# Estimates from a network trained on simulations for known or invented materials

Calculations on Ca$_2$CuAl$_2$Si$_3$ (space group Cm) with ML-r2SCAN yield an elastic constant (C44) of 52 GPa.